{"formula": "Co54B32Al14 amorphous alloy", "xc": "ML-r2SCAN meta-GGA", "remark": "a learned potential made the glass; the modulus is about 15% above a fully relaxed glass's", "Young's modulus E [GPa]": 205}